Ni2PrB2C (space group Cmmm) by ML-r2SCAN meta-GGA → stiffness matrix element C13 129 GPa
Bi4V2AlO13 (space group P2_1/m) by ML-r2SCAN+U → stiffness matrix element C13 50 GPa
Ga2Ag2Mg3 (space group Immm) by ML-r2SCAN meta-GGA → stiffness matrix element C13 43 GPa
IrY4S3 (space group Cmmm) by ML-r2SCAN+rVV10 → stiffness matrix element C13 65 GPa
Ga6Mn6Sc (space group P6/mmm) by ML-r2SCAN meta-GGA → stiffness matrix element C13 34 GPa
RhEuBa3S6 (space group R-3c) by ML-r2SCAN meta-GGA → stiffness matrix element C13 33 GPa
KPr(SO4)2 (space group P-1) by ML-r2SCAN+U and HSE06 → stiffness matrix element C13 31 GPa
Ga8P3NSe4 (space group R-3m) by ML-r2SCAN meta-GGA → stiffness matrix element C13 38 GPa